Estimates, from a fitted model

For each compound: ML-estimated fundamental band gap [eV]; ML-estimated enthalpy of formation [eV/atom]; ML-estimated Debye characteristic temperature [K]; ML-estimated Young's modulus E [GPa]
SrLiGdS3: 3.49 -2.20 299 76
Ca2TiO3F2: 3.50 -3.66 471 116
Na2Ge2Cd3S8: 2.87 -0.82 225 37.7
AsFeS4: 1.38 -0.30 300 60
Cr2Fe4Sn3Se10: 0.52 -0.47 211 58
CsPbBr0.73Cl2.27: 2.78 -1.61 140 22.0
P21/c Sr2GdIrO6: 0.73 -2.59 381 137
Tm0.05Y0.95AlGeO5 (No. 55): 5.92 -3.13 606 227
Pb2(HBr2)(PBr6)Br2: 3.02 -0.66 114 15.7
AlKTe2: 2.66 -0.96 172 30.1
ordered ZnS0.75Se0.25: 3.24 -1.01 321 86
AsSeI0.99Cl0.01: 1.77 -0.15 146 26.3
Gd4Se3O4: 1.81 -3.00 271 95
BiI0.37Br0.63: 0.17 -0.43 107 19.9
P4/nmm KBaP: 1.32 -0.88 200 31.7
Sc2Se2S: 1.66 -2.00 320 88